# Estimates from a network trained on simulations for real and hypothetical materials

formula & space group & theory & result \\
\hline
C6H12CuN4OSe2 & Cc & ML-r2SCAN+rVV10 & hole effective mass m$_{h}$* 11.2 m_e \\
C$_{14}$H$_{12}$Br$_{2}$HgF$_{2}$O$_{4}$ & C2/c, no. 15 & ML-r2SCAN+rVV10 & hole effective mass m$_{h}$* 7.2 m_e \\
Cs$_{2}$OsBr$_{6}$ & I4/mmm, no. 139 & ML-r2SCAN+rVV10 & hole effective mass m$_{h}$* 3.5 m_e \\
YGa$_{4}$N$_{5}$ & Pca2$_{1}$, no. 29 & ML-r²SCAN & hole effective mass m$_{h}$* 2.01 m_e \\
Ge$_{4}$H$_{8}$N$_{2}$O$_{5}$ & Pnma, no. 62 & ML-r2SCAN+rVV10 & hole effective mass m$_{h}$* 2.57 m_e \\
Mg2AlO3Cl & P4/nmm & ML-r2SCAN+rVV10 & hole effective mass m$_{h}$* 2.20 m_e \\
LiCd(NO$_{3}$)Cl$_{2}$ & C2/m, no. 12 & ML-r2SCAN+rVV10, averaged at 300 K & direction-averaged hole mass 5.5 m_e \\
BaBi$_{2}$Br$_{8}$ & C2/m, no. 12 & ML-r2SCAN+rVV10 & hole effective mass m$_{h}$* 1.85 m_e \\
Be2SiS4 & I-42m & ML-r2SCAN+rVV10 & hole effective mass m$_{h}$* 0.91 m_e \\
Li$_{3}$ScBr$_{6}$ & C2, no. 5 & ML-r2SCAN+rVV10 & hole effective mass m$_{h}$* 1.80 m_e \\
CsZnIn$_{2}$P$_{3}$ & Ama2, no. 40 & ML-r²SCAN & hole effective mass m$_{h}$* 0.56 m_e \\
C$_{30}$H$_{22}$N$_{4}$O$_{8}$ & P$\bar{1}$, no. 2 & ML-r2SCAN+rVV10 & hole effective mass m$_{h}$* 9.1 m_e \\
Y$_{2}$UV$_{4}$Si$_{3}$O$_{18}$ & Amm2, no. 38 & ML-r2SCAN+U & hole effective mass m$_{h}$* 10.6 m_e \\
LiVCl$_{6}$ & R$\bar{3}$, no. 148 & ML-r2SCAN+rVV10 & hole effective mass m$_{h}$* 2.19 m_e \\
SnPO3F & P21/c & ML-r2SCAN+rVV10 & hole effective mass m$_{h}$* 1.70 m_e \\
K$_{2}$NaMo$_{3}$AsW$_{17}$S$_{42}$ & P$\bar{1}$, no. 2 & ML-r2SCAN+rVV10 & hole effective mass m$_{h}$* 2.20 m_e \\
Ca$_{9}$La$_{2}$W$_{7}$O$_{33}$ & P$\bar{1}$, no. 2 & ML-r²SCAN & hole effective mass m$_{h}$* 8.7 m_e \\
C$_{16}$H$_{11}$CoN$_{4}$O$_{3}$ & P$\bar{1}$, no. 2 & ML-r2SCAN+rVV10 & hole effective mass m$_{h}$* 11.9 m_e \\
RuGeS & Pca2$_{1}$, no. 29 & ML-r²SCAN & hole effective mass m$_{h}$* 1.26 m_e \\
Sc3TaO7 & P-1 & ML-r²SCAN & hole effective mass m$_{h}$* 2.68 m_e \\
BaHfW2O6 & Amm2 & ML-r²SCAN & hole effective mass m$_{h}$* 1.58 m_e \\
RbLi2Mn3Cl9 & R-3m, #166 & ML-r2SCAN+U+rVV10 & hole effective mass m$_{h}$* 4.9 m_e \\
Be$_{3}$Zn$_{6}$N$_{2}$O$_{13}$ & P1, no. 1 & ML-r²SCAN & hole effective mass m$_{h}$* 5.5 m_e \\
Ba2MnPtO6 & P-3m1 & ML-r2SCAN+U & hole effective mass m$_{h}$* 3.9 m_e \\